Within ML-HSE06, Ra2MgB2O6 (R-3m) is found to have an ion-clamped dielectric constant of 3.21.
Within ML-HSE06+D3, rhenium sulfide selenide (ReSeS) (P-3m1) is found to have an estimated band gap of 1.22 eV.